Estimated by a model fitted to DFT

Task: estimate the surrogate r²SCAN+rVV10 result for cubic HfRu(110)/cubic LiGa(111).
Answer: work of separation (WoS) 2.18 J/m2

Q: What does surrogate r²SCAN+rVV10 give for trigonal BeF2(10-11)/cubic Li2AgSb(110)?
A: The work of separation (WoS) is 1.07 J/m2.

Task: estimate the surrogate r²SCAN+rVV10 result for I-4 ZnIn2Se4(001) on P21/c Ca3WO6(001).
Answer: work of separation (WoS) 1.17 J/m2

Q: What does surrogate r²SCAN+rVV10 give for P-3m1 Ti2O(01-11) on I4/mmm In(001)?
A: The work of separation (WoS) is 2.02 J/m2.

Q: What does surrogate r²SCAN+rVV10 give for trigonal V6C5(0001)/hexagonal BaAgP(0001) (remark: this method failed a lab check: work of separation)?
A: The work of separation (WoS) is 1.03 J/m2.

Q: What does surrogate r²SCAN+rVV10 give for cubic PbF2(110)/orthorhombic Sr2GeSe4(100)?
A: The work of separation (WoS) is 0.58 J/m2.

Q: What does surrogate r²SCAN+rVV10 give for hexagonal Os(10-11)/cubic ErMg(110)?
A: The work of separation (WoS) is 4.18 J/m2.

Task: estimate the surrogate r²SCAN+rVV10 result for cubic Pd(100)/orthorhombic PtSi(011).
Answer: work of separation (WoS) 3.82 J/m2

Q: What does surrogate r²SCAN+rVV10 give for P6/mmm ThIr5(0001) on Fm-3m Rh(111)?
A: The work of separation (WoS) is 5.04 J/m2.

Q: What does surrogate r²SCAN+rVV10 give for tetragonal MoSi2(110)/cubic TiRe(110)?
A: The work of separation (WoS) is 5.2 J/m2.

Task: estimate the surrogate r²SCAN+rVV10 result for tetragonal MoSi2(101)/trigonal Ti6O(0001).
Answer: work of separation (WoS) 4.41 J/m2

Task: estimate the surrogate r²SCAN+rVV10 result for rhombohedral BaTiO3(11-20)/cubic ZrOS(110).
Answer: work of separation (WoS) 1.5 J/m2

Task: estimate the surrogate r²SCAN+rVV10 result for tetragonal MoSi2(001)/orthorhombic Nb2B3(111).
Answer: work of separation (WoS) 3.47 J/m2

Task: estimate the surrogate r²SCAN+rVV10 result for Ni2Si(101) (Co2Si type) with a Cr(110) overlayer (remark: this method has passed no lab check, and failed one on pairs that react).
Answer: interfacial cleavage energy 4.33 J/m2

Task: estimate the surrogate r²SCAN+rVV10 result for tetragonal ZrS(001)/cubic Fe(110).
Answer: work of separation (WoS) 1.98 J/m2

Q: What does surrogate r²SCAN+rVV10 give for Fm-3m Cu(100) on Fm-3m ZrB12(100)?
A: The work of separation (WoS) is 3.51 J/m2.